{"compound": "Au14Li2O22Si7", "space_group": "Cmcm", "method": "ML-r2SCAN", "shear modulus μ [GPa]": 21.0}
{"compound": "AlMg3Ni2", "space_group": "Fd-3m", "method": "ML-r2SCAN", "shear modulus μ [GPa]": 58}
{"compound": "La6Ir2Pt", "space_group": "P-31m", "method": "ML-r2SCAN", "shear modulus μ [GPa]": 12.2}
{"compound": "Li2Ni3Sn2Zn", "space_group": "P-4m2", "method": "ML-r2SCAN", "shear modulus μ [GPa]": 46.6}
{"compound": "CuGe4H4N4O6", "space_group": "Pmna", "method": "ML-r²SCAN+rVV10", "shear modulus μ [GPa]": 25.7}
{"compound": "B5C2CaN3", "space_group": "Cmcm", "method": "ML-r2SCAN", "shear modulus μ [GPa]": 79}
{"compound": "Ba4Cu5O18Te3", "space_group": "C2/c", "method": "ML-r2SCAN", "shear modulus μ [GPa]": 45.5}
{"compound": "AlCuMn6", "space_group": "Pm-3", "method": "ML-r2SCAN", "shear modulus μ [GPa]": 61}
{"compound": "B2Ge3Ir12Ta", "space_group": "R3m", "method": "ML-r2SCAN", "shear modulus μ [GPa]": 121}
{"compound": "B8GaHf3Zr2", "space_group": "P-6m2", "method": "ML-r2SCAN", "shear modulus μ [GPa]": 183}
{"compound": "EuCo2Sb2", "space_group": "I4/mmm", "method": "ML-r2SCAN", "shear modulus μ [GPa]": 43.3}
{"compound": "B2BeSi", "space_group": "P42/mmc", "method": "ML-r2SCAN", "shear modulus μ [GPa]": 131}